Q: What does ML-r²SCAN+rVV10 give for amorphous Nb51Hf26Y23 oxynitride with 24% N (remark: a learned potential made the glass)?
A: The mass per unit volume is 6.35 g/cc.